Rough figures, taken from calculations and perturbed at random.

Entry for the InGaP (31.25% In)–InGaAs (6.25% In) heterointerface, coherently strained to (001)-oriented GaAs: approximate HSE06+SOC valence band offset (In₀.₃₁₂₅Ga₀.₆₈₇₅P relative to In₀.₀₆₂₅Ga₀.₉₃₇₅As) = -0.5 eV.
Approximate DFT-HSE06 puts the migration energy barrier E_m parallel to the (1 0 0) plane for migration of the F interstitial in monoclinic HfO₂ (P2₁/c, No. 14, singly positive) (remark: The r2SCAN search in 96 sites also met a path whose top is at only about 1.8 eV; At the highest saddle the closed shell isn't the lowest electronic state; If the spin changes on the way, to 2 unpaired electrons, the barrier in r2SCAN could be as low as 1.86 eV; If the spin changes on the way, to 2 unpaired electrons, the barrier in HSE06 could be as low as 2.31 eV) at about 3.42 eV.
The pair binding energy for Sr_Hf⁻² + W_Hf⁺² -> (Sr_Hf–W_Hf)⁰ (> 0 is attractive) obtained with approximate DFT-r2SCAN for a nearest-neighbor Sr_Hf–W_Hf pair in HfZrO₄ (Pc, No. 7, ordered arrangement of the alloy atoms) is 0.71 eV.
For the valence band offset (Tb₂O₂Te relative to BeTe) for the tetragonal Tb₂O₂Te (103)/B3 BeTe (110) heterointerface (remark: 4f levels left out), the approximate r2SCAN+rVV10 with HSE06 band edges value is -0.16 eV.
Within the approximate PBE0 approximation, the (+2/+1) double donor level above the valence band for a nearest-neighbor Mg_Hf–Ti_Hf pair in HfZrO₄ (Pc, No. 7, ordered arrangement of the alloy atoms) (remark: the host may rearrange around Mg_Hf–Ti_Hf(+2); the host may rearrange around Mg_Hf–Ti_Hf(+1)) takes the value about 1.1 eV.
Within the approximate DFT-r2SCAN approximation, the change in band lineup (In₀.₅Ga₀.₅As minus InP) for In₀.₅Ga₀.₅As on InP(001) with Cl incorporated interstitially at the interface (impurity sheet density 1.43×10¹⁴ cm⁻²) (remark: a nearly equal site gives another shift) takes the value -0.1 eV.
Note on H as an interstitial at the interface of InAs on GaSb(001) (1.33×10¹⁴ per cm²): partition energy in InAs relative to GaSb with approximate DFT-r2SCAN is about 0.1 eV.
Turning to β-In0.5Ga1.5O3/β-Al1.25In0.5Ga0.25O3 on β-Al1.25In0.5Ga0.25O3(010) (remark: this method failed a lab check: barrier for holes), the approximate dielectric-dependent hybrid+SOC valence band offset (β-In₀.₅Ga₁.₅O₃ relative to β-Al₁.₂₅In₀.₅Ga₀.₂₅O₃) amounts to 0.26 eV.
If approximate r2SCAN (VASP, on a learned potential's structure, grain ang: 15, mesh ang: 45) is used for a Σ3(112) grain boundary in W with Si for its tight atom, in a 2-fold cell, the resulting average segregation energy per defect is about -0.2 eV.
Turning to O on N's site next to P on N's site in wurtzite GaN (P63mc), the approximate DFT-HSE06 pair binding energy for Fermi level at the conduction band minimum (> 0 is attractive) amounts to about 0.1 eV.
Entry for Cu migration by the vacancy mechanism in ZnSe (F-43m, zinc-blende, on Zn's site, paired with a vacancy of Zn, charge -2, unpaired electrons: 1): approximate DFT-HSE06 ΔE_m for 3D migration = 1.4 eV.
With the approximate DFT-HSE06 functional, the E(Ga site, 4th atomic layer of GaAs) − E(main interface site) for Si in place of Al or Ga at the interface of AlAs on GaAs(001) (1.56×10¹⁴ per cm²) works out to about 0.01 eV.
System: a nearest-neighbor Ca_Al–La_Al pair in alpha-Al₂O₃ (R3̄c, No. 167); functional: approximate PBE0; pair binding energy for Ca_Al⁺¹ + La_Al⁺¹ -> (Ca_Al–La_Al)⁺² (> 0 is attractive): about 1.10 eV.
Going by approximate r2SCAN+rVV10 with HSE06 band edges, the conduction band offset (La₂Zr₂O₇ relative to GaAs) for Fd-3m La2Zr2O7(110) on F-43m GaAs(110) should be 1.23 eV.
In the case of crystalline Nb on amorphous ZrO2 (remark: a learned potential made the glass), the unrelaxed W_sep from approximate DFT-r2SCAN is 3.65 J m⁻².
In the approximate DFT-HSE06 description of zinc sitting on aluminum or gallium sites where the Al₀.₅Ga₀.₅As layer meets the underlying GaAs(001) (impurity sheet density 1.56×10¹⁴ cm⁻²), the E_seg (relative to bulk GaAs) is about 0.0 eV.
